ML estimates for known or invented materials (not calculations)

When the neutral V_S defect in Pd3S2Sb4Te3 in C2/m (S-rich) is calculated with ML-r²SCAN, the defect formation enthalpy ΔHf is 1.6 eV.
We ran ML-r²SCAN on a neutral W vacancy in WNiGa8 in P-31c (W-rich) and found that its defect formation enthalpy ΔHf is 1.0 eV.
When the neutral V_Pt defect in Ir5MoPt2 in R-3m (Pt-rich) is calculated with ML-r²SCAN, the defect formation enthalpy ΔHf is 1.5 eV.
When a neutral Nb vacancy in FeNb2S4 in Pmn21 (Nb-rich) is calculated with ML-r²SCAN, the defect formation enthalpy ΔHf is 4.0 eV.
We ran ML-r²SCAN on the neutral V_S defect in K2PdS2 in Immm (S-rich) and found that its defect formation enthalpy ΔHf is 2.8 eV.
We ran ML-r²SCAN on the neutral V_Rb defect in Ga2PtRb in R-3m (Rb-rich) and found that its defect formation enthalpy ΔHf is 1.3 eV.
We ran ML-r2SCAN+rVV10 on a neutral S vacancy in Gd6CrSi2S14 in P1 (S-rich) and found that its defect formation enthalpy ΔHf is 3.2 eV.
We ran ML-r²SCAN on the neutral V_O defect in Al2NaNbO6 in P4mm (O-rich) and found that its defect formation enthalpy ΔHf is 5.8 eV.
When a neutral Mo vacancy in Mo3Se4 in R-3 (Mo-rich) is calculated with ML-r²SCAN, the defect formation enthalpy ΔHf is 2.4 eV.
When the neutral V_N defect in ordered Ta0.25Nb0.75N in R-3m (N-rich) is calculated with ML-r²SCAN, the defect formation enthalpy ΔHf is 1.3 eV.
When the neutral V_O defect in GeMoO4 in C2/m (O-rich) is calculated with ML-r²SCAN, the defect formation enthalpy ΔHf is 4.7 eV.
When the neutral V_P defect in Ag2CuPS4 in I-4 (P-rich) is calculated with ML-r²SCAN, the defect formation enthalpy ΔHf is 3.4 eV.
When the neutral V_La defect in Ag4La in I4/mmm (La-rich) is calculated with ML-r²SCAN, the defect formation enthalpy ΔHf is 3.0 eV.
When the neutral V_I defect in Cl2HfI2 in P2/c (I-rich) is calculated with ML-r2SCAN+rVV10, the defect formation enthalpy ΔHf is 2.8 eV.
When the neutral V_Te defect in BiGeLiTe3 in P3m1 (Te-rich) is calculated with ML-r²SCAN, the defect formation enthalpy ΔHf is 1.8 eV.
When the neutral V_O defect in AgOTi3 in Cmcm (O-rich) is calculated with ML-r²SCAN, the defect formation enthalpy ΔHf is 6.1 eV.
When the neutral V_Nb defect in NbRu2Zn in Pmm2 (Nb-rich) is calculated with ML-r²SCAN, the defect formation enthalpy ΔHf is 3.6 eV.
When a neutral Ce vacancy in CeSi3N5 in P212121 (Ce-rich) is calculated with ML-r²SCAN, the defect formation enthalpy ΔHf is 6.9 eV.
When the neutral V_N defect in Ga2GeMgN4 in I-42m (N-rich) is calculated with ML-r²SCAN, the defect formation enthalpy ΔHf is 3.8 eV.
When the neutral V_O defect in copper(II) tantalate (CuTa2O6) in P2_1/c (O-rich) is calculated with ML-r²SCAN, the defect formation enthalpy ΔHf is 3.9 eV.
We ran ML-r²SCAN on the neutral V_O defect in N2O6Ti7 in Cmc2_1 (O-rich) and found that its defect formation enthalpy ΔHf is 5.4 eV.
When the neutral V_O defect in Ba3MoNaO6 in C2/c (O-rich) is calculated with ML-r2SCAN+U, the defect formation enthalpy ΔHf is 5.2 eV.
When the neutral V_Cd defect in CdN2Ti3 in P6_3/mmc (Cd-rich) is calculated with ML-r²SCAN, the defect formation enthalpy ΔHf is 1.9 eV.
When the neutral V_Ni defect in In13Ni4Th3 in Pm-3n (Ni-rich) is calculated with ML-r²SCAN, the defect formation enthalpy ΔHf is 0.9 eV.
When a neutral Tl vacancy in Tl2Mn3S6 in C2/m (Tl-rich) is calculated with ML-r²SCAN, the defect formation enthalpy ΔHf is 1.0 eV.
We ran ML-r²SCAN on the neutral V_Al defect in caesium hexafluoroaluminate (Cs3AlF6) in R-3 (Al-rich) and found that its defect formation enthalpy ΔHf is 15.1 eV.
When the neutral V_Sb defect in SbSe3Ti in Pnma (Sb-rich) is calculated with ML-r2SCAN+rVV10, the defect formation enthalpy ΔHf is 0.9 eV.
We ran ML-r²SCAN on the neutral V_O defect in MgNiO2 in P4/mmm (O-rich) and found that its defect formation enthalpy ΔHf is 5.4 eV.
When a neutral Zn vacancy in CaPdZn2 in Cmcm (Zn-rich) is calculated with ML-r²SCAN, the defect formation enthalpy ΔHf is 1.1 eV.
We ran ML-r²SCAN on the neutral V_Th defect in AlPtTh in P-62m (Th-rich) and found that its defect formation enthalpy ΔHf is 3.2 eV.
When the neutral V_S defect in BeIn2S4 in Pnma (S-rich) is calculated with ML-r2SCAN+rVV10, the defect formation enthalpy ΔHf is 2.7 eV.
When the neutral V_Si defect in SiTe3Y in P-31m (Si-rich) is calculated with ML-r2SCAN+rVV10, the defect formation enthalpy ΔHf is 2.3 eV.